Estimates from a network trained on simulations for real and hypothetical materials (not simulated directly).

Within ML-DFT (r2SCAN), Ba7Si4Ag2Sn2Pd7C2 (space group R3m, #160) is found to have a wavelength of the reflectance dip of 486 nm.
Pd3ZrSc4 (space group P4/mmm, #123) was studied in ML-DFT (r2SCAN), where its wavelength of the reflectance dip equals 400 nm.
Within ML-r2SCAN+rVV10, Sr9Si3PdRh4 (space group P-1, #2) is found to have a wavelength of the reflectance dip of 506 nm.
Within ML-DFT (r2SCAN), Y3Mg4In (space group R-3m, #166) is found to have a wavelength of the reflectance dip of 481 nm.
Ba6Mg3Mn2Zn2Au21 (space group I4mm, #107) was studied in ML-DFT (r2SCAN), where its wavelength of the reflectance dip equals 529 nm.
Tc3Cr4Al (space group R-3m, #166) was studied in ML-DFT (r2SCAN), where its wavelength of the reflectance dip equals 483 nm.
Within ML-DFT (r2SCAN), Ca2ScPt2In3 (space group R-3c, #167) is found to have a wavelength of the reflectance dip of 492 nm.
BaLaCu7Ni4Ir (space group I4/mmm, #139) was studied in ML-r2SCAN+rVV10, where its wavelength of the reflectance dip equals 503 nm.
ScGa2Cu2Ag5Au4 (space group R3m, #160) was studied in ML-DFT (r2SCAN), where its wavelength of the reflectance dip equals 455 nm.
Within ML-DFT (r2SCAN), Zr3Pd4In2 (space group P-3m1, #164) is found to have a wavelength of the reflectance dip of 468 nm.
Ba4HfSbPd2 (space group Imma, #74) was studied in ML-DFT (r2SCAN), where its wavelength of the reflectance dip equals 495 nm.
Ba2Pd7 (space group R-3m, #166) was studied in ML-DFT (r2SCAN), where its wavelength of the reflectance dip equals 483 nm.
Sc2Ti4N5 (space group C2/m, #12) was studied in ML-DFT (r2SCAN), where its wavelength of the reflectance dip equals 463 nm.
Ta4V6ZnGeN12 (space group I4/mmm, #139) was studied in ML-DFT (r2SCAN), where its wavelength of the reflectance dip equals 459 nm.
MgIr2Al8 (space group Immm, #71) was studied in ML-DFT (r2SCAN), where its wavelength of the reflectance dip equals 558 nm.
V2AgSi3 (space group Fmm2) was studied in ML-DFT (r2SCAN), where its wavelength of the reflectance dip equals 468 nm.
Zr8Sc3GaCo5Ir15 (space group Cmmm) was studied in ML-DFT (r2SCAN), where its wavelength of the reflectance dip equals 492 nm.
Within ML-DFT (r2SCAN), Ba6Re2ON6 (space group R-3, #148) is found to have a wavelength of the reflectance dip of 584 nm.
Within ML-r2SCAN+rVV10, Ta3NbB (space group Cmcm) is found to have a wavelength of the reflectance dip of 454 nm.
Within ML-DFT (r2SCAN), BaCaGa3 (space group Cmcm) is found to have a wavelength of the reflectance dip of 472 nm.
ordered CaAl0.25In0.75GaAu (space group P2/m, #10) was studied in ML-DFT (r2SCAN), where its wavelength of the reflectance dip equals 565 nm.
BaAg6In4 (space group P-6) was studied in ML-DFT (r2SCAN), where its wavelength of the reflectance dip equals 450 nm.
Within ML-DFT (r2SCAN), La2Zr4ZnGeRu8 (space group P31m, #157) is found to have a wavelength of the reflectance dip of 519 nm.
Ba4NaTi3O12 (space group Im-3m, #229) was studied in ML-DFT (r2SCAN), where its wavelength of the reflectance dip equals 645 nm.
Bi6P3SeS2 (space group C2/m, #12) was studied in ML-r2SCAN+rVV10, where its wavelength of the reflectance dip equals 709 nm.
MgCuZn2 (space group P4/mmm) was studied in ML-DFT (r2SCAN), where its wavelength of the reflectance dip equals 593 nm.
Within ML-DFT (r2SCAN), HfCoNiZn (space group F-43m, #216) is found to have a wavelength of the reflectance dip of 442 nm.
CrMn6Al5 (space group Cmmm, #65) was studied in ML-DFT (r2SCAN), where its wavelength of the reflectance dip equals 479 nm.
Hf3Mn2In3 (space group P-62m, #189) was studied in ML-DFT (r2SCAN), where its wavelength of the reflectance dip equals 442 nm.
Sn8CP3S3 (space group P-3m1, #164) was studied in ML-DFT (r2SCAN), where its wavelength of the reflectance dip equals 495 nm.
Cr2C (space group P6_3/mmc, #194) was studied in ML-DFT (r2SCAN), where its wavelength of the reflectance dip equals 471 nm.
SrAg6 (space group Cmcm, #63) was studied in ML-DFT (r2SCAN), where its wavelength of the reflectance dip equals 611 nm.